a-Ga2O3-Y2O3 (molar ratio 64:36); ML-r2SCAN (remark: a learned potential made the glass); static dielectric constant 14.0
Ba2MnIn3CuPt4 (Cm, monoclinic); ML-r2SCAN; bulk modulus K 76 GPa
ordered K0.5Na1.5CuAs (Pm, monoclinic), Mg-for-Cu substitution; ML-r2SCAN+rVV10 with HSE06 band edges (remark: further charges may be stable); E(+1/0) - E_VBM 1.04 eV
a-HfO2-TiO2-ZrO2-Nb2O5 (molar ratio 45.6:36.3:14.5:3.6); ML-r2SCAN+rVV10 (remark: a learned potential made the glass); volumetric mass density 6.73 g/cm^3
NaYAg3La3Se8 (R-3m, rhombohedral); ML-r2SCAN; bulk modulus K 49.3 GPa
La3NSn2 (P-3m1, trigonal); ML-r2SCAN; plasma frequency 2.47 eV
Ba6Hf2ZrS12 (R-3, rhombohedral); ML-HSE06; high-frequency relative permittivity 5.80
6H-SiC(0001) covered by IrSi; ML-r2SCAN with HSE06 band edges (remark: this method failed a lab check); Schottky barrier height for electrons 1.65 eV